Estimated by a model fitted to DFT

When a complex of a Ca atom occupying a C site and the C vacancy in 4H-SiC (space group P63mc) is calculated with ML-estimated HSE06 (remark: shallow levels aren't counted), the energy of the +1/0 transition above the valence band top is 1.51 eV.

When the nearest-neighbour pair of one O atom in an interstitial position and Y at a site normally held by Hf in baddeleyite-type HfO2 is calculated with ML-estimated HSE06 (remark: shallow levels aren't counted), the -1/-3 charge-state transition energy above the VBM is 2.69 eV.